At the ML-r2SCAN+rVV10 level, LaAs$_3$ (C2/m) shows a speed of sound (longitudinal) of 4.23 km/s. At the ML-r²SCAN level, RuZnCa$_2$ (P4/mmm) shows a speed of sound (longitudinal) of 4.49 km/s. At the ML-r²SCAN level, Sr2PdSn6 (Ama2) shows a speed of sound (longitudinal) of 3.51 km/s. At the ML-r²SCAN level, Mg2AuGa (P1) shows a speed of sound (longitudinal) of 3.86 km/s. According to ML-r²SCAN, Ba$_2$FeCrO$_5$ (Imma) has a speed of sound (longitudinal) of 5.89 km/s. According to ML-r²SCAN, BeMn$_3$Sc$_8$S$_{16}$ (R3m) has a speed of sound (longitudinal) of 6.28 km/s. According to ML-r²SCAN, Pd$_3$Pt$_2$Zn (Cmmm) has a speed of sound (longitudinal) of 4.44 km/s. According to ML-r2SCAN+U+rVV10, Na3CrCl6 (P-31c) has a speed of sound (longitudinal) of 3.86 km/s. At the ML-r²SCAN level, SrGaP (Cmcm) shows a speed of sound (longitudinal) of 4.98 km/s. At the ML-r²SCAN level, BaCa$_3$Mg$_2$Al$_2$Zn$_4$ (F-43m) shows a speed of sound (longitudinal) of 4.56 km/s. According to ML-r²SCAN, Pt2OsSb (P-6m2) has a speed of sound (longitudinal) of 4.12 km/s. At the ML-r²SCAN level, Cs$_5$Ag (P4/n) shows a speed of sound (longitudinal) of 2.07 km/s. According to ML-r2SCAN+rVV10, C$_{16}$H$_{14}$O$_6$Sn (P2$_1$) has a speed of sound (longitudinal) of 3.57 km/s. At the ML-r²SCAN level, SrCuIn (I4mm) shows a speed of sound (longitudinal) of 3.35 km/s. According to ML-r²SCAN, RuPdZn$_2$ (P4/mmm) has a speed of sound (longitudinal) of 5.24 km/s. According to ML-r2SCAN+U+rVV10, Ti$_2$Cu$_3$OsBr$_{18}$ (C2/c) has a speed of sound (longitudinal) of 2.40 km/s. At the ML-r²SCAN level, AgPS2 (R-3) shows a speed of sound (longitudinal) of 3.54 km/s. At the ML-r²SCAN level, Ba$_4$Pb$_3$N$_5$ (C2/m) shows a speed of sound (longitudinal) of 3.01 km/s. At the ML-r²SCAN level, Sr$_2$Ca$_3$DyHgAu$_2$ (I-4m2) shows a speed of sound (longitudinal) of 2.84 km/s. According to ML-r²SCAN, Mg$_2$NiCu (P6$_3$/mmc) has a speed of sound (longitudinal) of 5.31 km/s. At the ML-r2SCAN+U level, Ca$_2$AlVO$_6$ (P1) shows a speed of sound (longitudinal) of 8.43 km/s. At the ML-r2SCAN+rVV10 level, Ba$_2$GaSnN (P2$_1$/m) shows a speed of sound (longitudinal) of 3.67 km/s. According to ML-r²SCAN, La$_2$Mg$_3$Mn$_3$P$_4$ (I-4m2) has a speed of sound (longitudinal) of 5.38 km/s. According to ML-r²SCAN, HfSnF$_6$ (C2/m) has a speed of sound (longitudinal) of 2.93 km/s.